Machine-learning estimates, not calculations

| formula | system | theory | binding energy (positive if they attract) (Lu_Hf(-1) + P_O(+5) → Lu_Hf–P_O(+4)) [eV] |
|---|---|---|---|
| baddeleyite-type hafnia | P-Lu pair (P_O–Lu_Hf) | surrogate hybrid DFT (HSE06) | 1.49 |